Calculated results with some random noise added

| formula | symmetry | system | functional | remark | result |
|---|---|---|---|---|---|
| zinc-blende GaAs | F-43m | Ga on As's site next to S on As's site | approximate HSE06 | - | binding energy (positive if they attract) (Ga_As(-1) + S_As(+1) → Ga_As–S_As(0)) 0.49 eV |
| zinc-blende SiGe | - | B–vacancy defect pair (B_{Ge}–V_{Ge}), long-range-ordered alloy | approximate HSE06 | B_Ge–v_Ge(+1) can rearrange into a lower defect; B_Ge–v_Ge(0) can rearrange into a lower defect; at or just beyond a band edge in HSE06 | transition level above valence band (+1/0) 0.04 eV |
| 2H-MoS2 | P63/mmc | P on S's site next to a vacancy of S | approximate HSE06 | P_S–v_S(-2) has its parts in two layers | binding energy (positive if they attract) (P_S(-1) + v_S(-1) → P_S–v_S(-2)) -0.01 eV |
| alpha-quartz silica | P3_221, #154 | C–vacancy defect pair (C_{O}–V_{O}) | approximate HSE06 | the host may rearrange around C_O–v_O(+4); C_O–v_O(+4) may not be converged | binding energy (positive if they attract) (C_O(+2) + v_O(+2) → C_O–v_O(+4)) -2.26 eV |
| zinc-blende cadmium telluride | F-43m, #216 | Ga–vacancy defect pair (Ga_{Cd}–V_{Te}) | approximate HSE06 | - | binding energy (positive if they attract) (Ga_Cd(+1) + v_Te(0) → Ga_Cd–v_Te(+1)) 0.48 eV |
| bixbyite indium oxide | - | Ga–W defect pair (Ga_{In}–W_{In}) | approximate HSE06 | - | binding energy (positive if they attract) (Fermi level at mid-gap) 0.61 eV |
| monoclinic hafnium oxide | - | C–Li defect pair (C_{O}–Li_{i}) | approximate HSE06 | - | transition level above valence band (+1/0) 2.51 eV |
| 4H-silicon carbide | - | O–vacancy defect pair (O_{C}–V_{C}) | approximate HSE06 | - | binding energy (positive if they attract) (O_C(0) + v_C(0) → O_C–v_C(0)) 3.07 eV |